Estimates, from a fitted model

For each compound: ML-estimated band gap [eV]; ML-estimated thermal conductivity λ [W/(m K)]; ML-estimated melting point [K]; ML-estimated bulk modulus [GPa]
NaAs = 1.11, 1.38, 859, 26.3
Al0.2Ga0.8VO4 = 3.05, 3.32, 1318, 93
Tl4Re6Se11 = 0.75, 0.98, 1163, 36.1
Na6Sn5Sb10Te26 = 0.51, 0.52, 778, 27.5
Cu0.99Fe0.01O = 1.50, 6.6, 1412, 119
K2SbAu2S4 = 2.44, 0.77, 874, 17.8
Ta6.58Nb0.42Cu3O19 = 2.49, 3.10, 1817, 197
Ba2GeCu2S5 = 2.39, 0.94, 1360, 53
Ba6H12O24Sn6 = 4.02, 2.27, 1225, 65
In0.2Ga0.8Sb = 0.54, 8.3, 893, 54
KZn4Sb3S12 = 2.23, 1.11, 952, 27.7
Ga1.61Sb0.39Te0.15 = 0.79, 8.8, 607, 48.8
Al4GeSe7 [Pc] = 2.98, 1.22, 1284, 33.6
CsCd4Ga5O12 = 2.91, 4.07, 1639, 113
BS0.25O0.75Br = 4.71, 3.15, 456, 10.0
Sn3Sb2(SCl4)2 = 2.44, 0.63, 513, 20.0